Surrogate-model predictions

Task: estimate the estimated HSE06 result for Au on Si's site next to Sb on Si's site in 4H-SiC.
Answer: charge-conserving binding energy for Au_Si(-2) + Sb_Si(+1) → Au_Si–Sb_Si(-1) 0.88 eV

Q: What does ML-estimated HSE06 give for a La atom occupying an Al site paired with Li replacing an Al atom in α-Al2O3 (space group R-3c)?
A: The neutral-state association energy is 1.46 eV.